Estimated by a model fitted to DFT

ML-r2SCAN+rVV10 gives a ZrRu (100)/Sn (100) stack a work of separation of 3.6 J m-2.

ML-r2SCAN+rVV10 gives a RuO2 (101)/SrZnF4 (101) stack (remark: this method failed a lab check: work of separation) a work of separation of 1 J m-2.